Estimates for ideal, clean interfaces

Task: estimate the ML-predicted r²SCAN+rVV10 result for SiC2N4 (100)/ScAuSn (100).
Answer: work of separation 1.9 J m⁻²

Task: estimate the ML-predicted r²SCAN+rVV10 result for NbSb2 (001)/Ni3Ge (110).
Answer: work of separation 4.1 J m⁻²

Q: What does ML-predicted r²SCAN+rVV10 give for YSi (111)/HfSiO4 (101) (remark: this method failed a lab check: work of separation)?
A: The work of separation is 2 J m⁻².

Task: estimate the ML-predicted r²SCAN+rVV10 result for P6/mmm AlB2(0001) on P-31m BaSb2O6(10-11) (remark: this method failed a lab check: work of separation).
Answer: work of separation 2.1 J m⁻²

Q: What does ML-predicted r²SCAN+rVV10 give for P6/mmm YB2(10-11) on P21/m TaS3(10-2)?
A: The work of separation is 1.7 J m⁻².

Task: estimate the ML-predicted r²SCAN+rVV10 result for Dy (0001)/CuAl2 (101).
Answer: work of separation 2.7 J m⁻²

Task: estimate the ML-predicted r²SCAN+rVV10 result for SnO2 (100)/GaBO3 (10-11).
Answer: work of separation 1.1 J m⁻²

Task: estimate the ML-predicted r²SCAN+rVV10 result for SrSi6N8 (010)/CaMgC2O6 (10-14).
Answer: work of separation 1.6 J m⁻²